- GaAs/MgxZn1−xO (x = 0.3125) interface, pseudomorphic on ZnO(10−10): ML-HSE06 with spin–orbit coupling (remark: this method failed a lab check) ΔE_c (Mg0.3125Zn0.6875O relative to GaAs) 0.19 eV
- BaGeMoO6 (space group P312), fluorine atom occupying an oxygen lattice site (F_O): ML-HSE06 (remark: further charges may be stable) (+1/0) level relative to the valence band maximum 2.62 eV
- YSc2AsTe3 (space group P21/m), (001) slab: ML-RPBE RPBE-calculated adsorption energy E_ads for OH -0.02 eV
- Mn11GaSi4Sr16 (space group Cm): ML-HSEsol predicted bandgap 0.00 eV
- Sr2Y3Se6 (space group C2/m): ML-r2SCAN+rVV10 predicted bandgap 0.00 eV
- hafnium disilicide (space group P6/mmm), neutral hafnium vacancy defect (Vac_Hf), under hafnium-rich conditions: ML-r2SCAN formation energy E_f 2.26 eV
- Hf4W (space group I4/m), (110) slab: ML-r2SCAN surface energy σ 2.00 J m⁻²
- La-doped Ni at 600 K: ML-r2SCAN intergranular segregation free energy -2.20 eV
- Bi3Ti/amorphous HfO2 gate stack: ML-r2SCAN (remark: a learned potential made the glass) work of adhesion W_ad for rigid separation 0.77 J m⁻²
- W(BO3)2 (space group C2/m), tantalum atom occupying a boron lattice site (Ta_B): ML-HSE06 (remark: further charges may be stable) (+1/0) level relative to the valence band maximum 2.97 eV
- Nd4In2Cu3Te3O4 (space group P31m): ML-r2SCAN bulk modulus B 68 GPa
- bilayer RhSCl: ML-r2SCAN+rVV10 (remark: this method failed a lab check) work of separation 0.276 J m⁻²
- Li2MgSnSe4 (space group I-4): ML-r2SCAN+rVV10 bulk modulus B 34.5 GPa
- Am3AcO (space group Pm-3m), (100) surface: ML-r2SCAN+rVV10 surface energy σ 0.90 J m⁻²
- MgWMo2Se6 (space group C2/m), molybdenum vacancy defect (Vac_Mo), at the defect's most favorable μ limit: ML-r2SCAN+rVV10 with HSE06 band edges (remark: further charges may be stable) formation energy for E_F in the middle of the band gap 2.76 eV
- amorphous Ni71Li29 oxide: ML-r2SCAN+rVV10 (remark: a learned potential made the glass) formation energy E_f -1.49 eV/atom
- TiV3Sn2N2 (space group P3m1): ML-r2SCAN electron-phonon resistivity at 300 K 40.2 uOhm cm
- TlAl8(PO4)9 (space group C2): ML-r2SCAN+U bulk modulus B 40.8 GPa
- HoV3ZnCo3Pt7 (space group Pc): ML-r2SCAN electron-phonon resistivity at 300 K 56 uOhm cm
- Sr3HfO5 (space group P4/nmm): ML-r2SCAN elastic shear modulus 50 GPa
- Au(110) (Fm-3m) contact on Rb2SnCl6(110) (Fm-3m): ML-r2SCAN+rVV10 with HSE06 band edges (remark: this method failed a lab check) Schottky barrier height for electrons 0.33 eV
- non-crystalline In0.53Zn0.34Ge0.13O1.4: ML-r2SCAN (remark: a learned potential made the glass) static relative permittivity ε_r 14.3
- NaPd5 (space group P6/mmm), (21-31) slab: ML-LDA work function 4.88 eV
- Sr2LaScO5 (space group P212121), (102) slab: ML-r2SCAN VBM depth below vacuum 4.24 eV